Estimated by a model fitted to DFT

YF3 [Pnma], +1 state of Ga atom at an interstitial site, orthorhombic
functional: ML-estimated r2SCAN
migration energy: 1.05 eV

CaF2 [Fm-3m], interstitial iodine diffusion, fluorite-type, charge +1
functional: ML-predicted HSE06
migration barrier: 1.4 eV

SiC [P63mc], Cd on the Si site paired with a Si vacancy in charge state 0, 4H
functional: ML-estimated r2SCAN
migration barrier: 4.47 eV

wurtzite BeO, interstitial Mo atom [+4]
functional: ML-HSE06
migration enthalpy: 2.62 eV

ZnTe, As on the Te site paired with a Te vacancy with charge -1, zinc-blende
functional: surrogate HSE06
long-range migration barrier: 2.01 eV

hcp Co, As_Co–V_Co complex
functional: ML-r2SCAN
migration enthalpy: 0.76 eV

Cu2O, mobile interstitial Pd with charge +2, cuprite
functional: ML-predicted r2SCAN
energy barrier for diffusion (excluding formation): 0.82 eV

zinc-blende GaAs, Cu in interstitial configuration in the +2 charge state
functional: ML-r2SCAN
migration enthalpy: 0.39 eV

CdTe [F-43m], C on the Te site paired with a Te vacancy in the 0 charge state, zinc-blende
functional: ML-estimated HSE06
migration barrier: 1.73 eV

fluorite-type NiSi2, K_Si-V_Si pair
functional: surrogate r2SCAN
migration barrier: 1.95 eV

ZnO [P63mc], interstitial C diffusion, wurtzite, charge 0
functional: estimated HSE06
long-range migration barrier: 1.72 eV

Al2O3 [C2/m], interstitially diffusing Sr carrying total charge +2, θ-phase
functional: surrogate r2SCAN
migration barrier: 1.1 eV

Si2N2O [Cmc21], Se interstitial [0], orthorhombic
functional: ML-estimated r2SCAN
long-range migration barrier: 0.67 eV

Si3N4 [P63/m], Se migration by the interstitial mechanism, β-phase, charge -2
functional: ML-estimated HSE06
migration barrier: 0.25 eV

Si, Se(Si) diffusing via V(Si) in the +2 charge state, diamond-cubic
functional: estimated HSE06
migration energy: 2.02 eV

rock-salt MgO, diffusing Pt interstitials in the 0 charge state
functional: ML-HSE06
migration barrier: 0.87 eV

rhombohedral YOF, Nb(i) with charge +3
functional: estimated HSE06
migration barrier: 1.86 eV

HfSiO4 [I41/amd], Mo migration by the interstitial mechanism, zircon-type, charge +3
functional: ML-predicted HSE06
long-range migration barrier: 1.1 eV

Ge [Fd-3m], interstitial Ru diffusion, diamond-cubic, charge +2
functional: surrogate HSE06
hopping barrier for long-range diffusion: 0.98 eV

ZrO2 [P42/nmc], +2 state of Ge on interstitial sites, tetragonal
functional: surrogate r2SCAN
hopping barrier for long-range diffusion: 1.73 eV

In2O3, Ni_In + V_In complex [-4], bixbyite
functional: ML-r2SCAN
migration enthalpy: 1.9 eV

crystalline InGaZnO4, with Ga and Zn ordered in rows, interstitial Si atom in charge state 0
functional: estimated HSE06
long-range migration barrier: 0.87 eV

ZrN [Fm-3m], Nb_Zr with a neighbouring V_Zr, rock-salt
functional: surrogate r2SCAN
rate-limiting migration barrier: 4.44 eV

La2O3 [P-3m1], interstitial Cu atom in charge state -1, hexagonal
functional: surrogate r2SCAN
energy barrier for diffusion (excluding formation): 0.92 eV